# Estimates from a network trained on simulations for possibly hypothetical materials (not first-principles results)

With ML-r2SCAN+rVV10, we obtain for amorphous tungsten silicon tantalum oxide (W0.47Si0.46Ta0.07O2.505) (remark: a learned potential made the glass) a volumetric mass density of 4.28 g/cm³.